Surrogate-model predictions

surrogate r²SCAN+rVV10 run on TaN-terminated Ta₂N(11−21) (ε-Fe2N type) covered by Al(001) (remark: this method has passed no lab check, and failed one on pairs that react) finished: work of separation = 3.08 J/m^2
surrogate r²SCAN+rVV10 run on orthorhombic Hf₃AlN(010) on top of C15 PrPt₂(110) finished: work of separation = 4.23 J/m^2
surrogate r²SCAN+rVV10 run on I4/mmm Ba2ZrS4(001) on P213 OsSi(100) finished: work of separation = 1.88 J/m^2
surrogate r²SCAN+rVV10 run on cubic Ca(100) on top of rutile-type IrO₂(110) finished: work of separation = 3.86 J/m^2
surrogate r²SCAN+rVV10 run on hexagonal Hf₂S(0001) on top of tetragonal Ni₃P(110) finished: work of separation = 4.38 J/m^2
surrogate r²SCAN+rVV10 run on NiGe(011) (MnP type) covered by Ce(111) (remark: this method has passed no lab check, and failed one on pairs that react) finished: work of separation = 3.1 J/m^2
surrogate r²SCAN+rVV10 run on cubic YZn(111) on top of cubic TiRu(111) finished: work of separation = 3.83 J/m^2
surrogate r²SCAN+rVV10 run on 3C-Ag(110) on top of cubic LaH₂(111) finished: work of separation = 1.5 J/m^2
surrogate r²SCAN+rVV10 run on Tl(0001) on NiSi(210) (MnP structure) (remark: this method has passed no lab check, and failed one on pairs that react) finished: work of separation = 1.5 J/m^2
surrogate r²SCAN+rVV10 run on P4/mmm SrNb4O6(001) on Fd-3m MgRh2O4(100) (remark: this method failed a lab check: work of separation) finished: work of separation = 3.3 J/m^2
surrogate r²SCAN+rVV10 run on tetragonal LaOF(101) on top of cubic NaCl(110) finished: work of separation = 0.47 J/m^2
surrogate r²SCAN+rVV10 run on Fm-3m ThN(100) on C2221 Y3TaO7(100) (remark: this method failed a lab check: work of separation) finished: work of separation = 1.65 J/m^2
surrogate r²SCAN+rVV10 run on hexagonal GaN(10-10) on top of tetragonal BaAl₂Te₄(100) finished: work of separation = 0.38 J/m^2
surrogate r²SCAN+rVV10 run on hexagonal BN(0001) on top of cubic RbI(100) finished: work of separation = 0.25 J/m^2
surrogate r²SCAN+rVV10 run on hexagonal C(0001) on top of orthorhombic RuGa₂(010) (remark: this method failed a lab check: work of separation) finished: work of separation = 0.35 J/m^2
surrogate r²SCAN+rVV10 run on Pb(111) on MgWO4(−111) (wolframite structure) (remark: this method failed a lab check: a work of adhesion's change between two substrates) finished: work of separation = 0.35 J/m^2
surrogate r²SCAN+rVV10 run on Imma BaAg2(011) on Pnma K2SO4(001) (remark: this method failed a lab check: work of separation) finished: work of separation = 0.51 J/m^2
surrogate r²SCAN+rVV10 run on tetragonal CaO₂(001) on top of rhombohedral AgScO₂(0001) finished: work of separation = 0.87 J/m^2
surrogate r²SCAN+rVV10 run on I-4 ZnIn2Se4(100) on Pm-3m ScF3(100) finished: work of separation = 0.78 J/m^2
surrogate r²SCAN+rVV10 run on W-terminated W₂B(001) (CuAl2 type) covered by Ni(001) (remark: this method has passed no lab check, and failed one on pairs that react) finished: work of separation = 5.29 J/m^2
surrogate r²SCAN+rVV10 run on bct In(101) on top of body-centered cubic W(100) finished: work of separation = 3.56 J/m^2
surrogate r²SCAN+rVV10 run on cubic LaTe(100) on top of cubic antiperovskite K₃OI(100) (remark: this method failed a lab check: work of separation) finished: work of separation = 1.39 J/m^2
surrogate r²SCAN+rVV10 run on C(001) (diamond structure) covered by Ni(001) (remark: this method failed its lab check) finished: work of separation = 3.68 J/m^2
surrogate r²SCAN+rVV10 run on cubic YbHg(110) on top of cubic PrB₆(111) finished: work of separation = 1.79 J/m^2
surrogate r²SCAN+rVV10 run on cubic TiC(100) on top of cubic TbNiSb(100) (remark: this method failed a lab check: work of separation) finished: work of separation = 2.07 J/m^2
surrogate r²SCAN+rVV10 run on trigonal MgBe₂N₂(10-11) on top of cubic CsCl(100) finished: work of separation = 0.37 J/m^2
surrogate r²SCAN+rVV10 run on P63/mmc BaNiO3(11-20) on R-3m BaTiF6(11-20) finished: work of separation = 0.7 J/m^2
surrogate r²SCAN+rVV10 run on monoclinic HfS₃(001) on top of cubic NaCl(100) finished: work of separation = 0.22 J/m^2
surrogate r²SCAN+rVV10 run on rhombohedral Ni₃Se₂(10-11) on top of hexagonal SrIn₂P₂(0001) (remark: this method failed a lab check: work of separation) finished: work of separation = 1.33 J/m^2
surrogate r²SCAN+rVV10 run on L12 Ni₃Si(100) on top of CsCl-type VTc(100) finished: work of separation = 5.19 J/m^2
surrogate r²SCAN+rVV10 run on fcc Cu(100) on top of hexagonal ZnO(10-10) (remark: this method failed a lab check: work of separation) finished: work of separation = 1.69 J/m^2
surrogate r²SCAN+rVV10 run on orthorhombic Pd₃Te₂(110) on top of C11b TaNi₂(110) finished: work of separation = 3.13 J/m^2